Values estimated by a neural network for possibly hypothetical materials (not first-principles results):

With ML-PBEsol with spin–orbit coupling, we obtain for Lu3SiC (Pm-3m) an intrinsic resistivity at 300 K of 32.2 μΩ·cm.

With ML-r2SCAN meta-GGA, we obtain for Y2Ho6Cu2Si12Ru3 (C2/m, monoclinic) an intrinsic resistivity at 300 K of 70 μΩ·cm.

With ML-r2SCAN meta-GGA, we obtain for Sb6O2Se (C2/m, monoclinic) an intrinsic resistivity at 300 K of 78 μΩ·cm.

Calculations on NbMo3B4 (Amm2, orthorhombic) with ML-PBEsol with spin–orbit coupling yield an intrinsic resistivity at 300 K of 17.0 μΩ·cm.

Calculations on BaCa6Mg (R-3m, rhombohedral) with ML-DFT (PBEsol) yield an intrinsic resistivity at 300 K of 42.7 μΩ·cm.

Calculations on Hf2GaSi (Amm2, orthorhombic) with ML-r2SCAN meta-GGA yield an intrinsic resistivity at 300 K of 19.4 μΩ·cm.

With ML-r2SCAN meta-GGA, we obtain for PbCu2HgTe4 (I-42m) an intrinsic resistivity at 300 K of 70 μΩ·cm.

With ML-DFT (PBEsol), we obtain for Ba3Pd2Au2 (R-3m, rhombohedral) an intrinsic resistivity at 300 K of 35.1 μΩ·cm.

With ML-DFT (PBEsol), we obtain for HfFe2Si3Ru10 (Cm, monoclinic) an intrinsic resistivity at 300 K of 91 μΩ·cm.

Calculations on Y2Si3 (Cmcm, orthorhombic) with ML-r2SCAN meta-GGA yield an intrinsic resistivity at 300 K of 36.2 μΩ·cm.

Calculations on ullmannite nickel antimony sulfide with ML-PBEsol with spin–orbit coupling yield an intrinsic resistivity at 300 K of 40.1 μΩ·cm.

Calculations on ordered Zr2Sn0.5Si0.5 (P4/mcc, tetragonal) with ML-DFT (PBEsol) yield an intrinsic resistivity at 300 K of 29.8 μΩ·cm.

With ML-PBEsol with spin–orbit coupling, we obtain for ZrB (zirconium monoboride) (Cmcm, orthorhombic) an intrinsic resistivity at 300 K of 18.1 μΩ·cm.

Calculations on La2YMgZn5Pt3 (F-43m, cubic) with ML-r2SCAN meta-GGA yield an intrinsic resistivity at 300 K of 64 μΩ·cm.

Calculations on PdAu8 (I4/mmm, tetragonal) with ML-r2SCAN meta-GGA yield an intrinsic resistivity at 300 K of 4.03 μΩ·cm.

Calculations on TmPd2In (Cmcm) with ML-r2SCAN meta-GGA yield an intrinsic resistivity at 300 K of 20.5 μΩ·cm.

With ML-r2SCAN meta-GGA, we obtain for Li3Ni2Zn8 (I-43m) an intrinsic resistivity at 300 K of 13.0 μΩ·cm.

With ML-PBEsol with spin–orbit coupling, we obtain for Ga2AgMg2 (I41/amd) an intrinsic resistivity at 300 K of 14.1 μΩ·cm.

Calculations on La3CoSb (Pnma, orthorhombic) with ML-r2SCAN meta-GGA yield an intrinsic resistivity at 300 K of 196 μΩ·cm.

With ML-DFT (PBEsol), we obtain for La5Ge3 (Pnma, orthorhombic) an intrinsic resistivity at 300 K of 329 μΩ·cm.

Calculations on Hf3NbAl2 (P-3m1, trigonal) with ML-r2SCAN meta-GGA yield an intrinsic resistivity at 300 K of 64 μΩ·cm.

With ML-DFT (PBEsol), we obtain for Ti6GeMo2Au2 (P-6m2, hexagonal) an intrinsic resistivity at 300 K of 68 μΩ·cm.

With ML-r2SCAN meta-GGA, we obtain for Ga10N9O3 (C2/m, monoclinic) an intrinsic resistivity at 300 K of 50 μΩ·cm.

Calculations on Y2NiGa10 (I4/mmm) with ML-r2SCAN meta-GGA yield an intrinsic resistivity at 300 K of 29.4 μΩ·cm.

With ML-PBEsol with spin–orbit coupling, we obtain for Ba3Si (Pnma, orthorhombic) an intrinsic resistivity at 300 K of 265 μΩ·cm.

With ML-PBEsol with spin–orbit coupling, we obtain for Th3Te4 (Cmmm, orthorhombic) an intrinsic resistivity at 300 K of 52 μΩ·cm.

Calculations on NaAl2Sn2Pd6 (P-6m2, hexagonal) with ML-r2SCAN meta-GGA yield an intrinsic resistivity at 300 K of 11.4 μΩ·cm.

Calculations on ZrPtGa (P-62c, hexagonal) with ML-r2SCAN meta-GGA yield an intrinsic resistivity at 300 K of 169 μΩ·cm.

Calculations on Y4Ir7Bi6 (P2/m, monoclinic) with ML-r2SCAN meta-GGA yield an intrinsic resistivity at 300 K of 91 μΩ·cm.

With ML-r2SCAN meta-GGA, we obtain for Y3Pd2ScIn3 (P-62m, hexagonal) an intrinsic resistivity at 300 K of 47 μΩ·cm.

Calculations on HfNi7As2 (I4/mmm, tetragonal) with ML-r2SCAN meta-GGA yield an intrinsic resistivity at 300 K of 24.3 μΩ·cm.

With ML-DFT (PBEsol), we obtain for ZnMn2Te4 (Fd-3m, cubic) an intrinsic resistivity at 300 K of 73 μΩ·cm.